These calculated values have been blurred a little, so none is exact

| Compound | Space group | System | Method | Remark | +6/+5 transition level relative to the CBM (downward) [eV] |
|---|---|---|---|---|---|
| monoclinic HfO2 | P21/c | N_O-H_i complex | approximate HSE06 | the host may rearrange around N_O–H_i(+6); N_O–H_i(+6) may not be converged; the host may rearrange around N_O–H_i(+5); N_O–H_i(+5) may not be converged | 5.65 |